A fitted model's guesses for known or invented materials (not calculations):

amorphous Ge39Si53Se8
functional: ML-r2SCAN+D3
remark: a learned potential made the glass
ΔEf: -0.2 eV/atom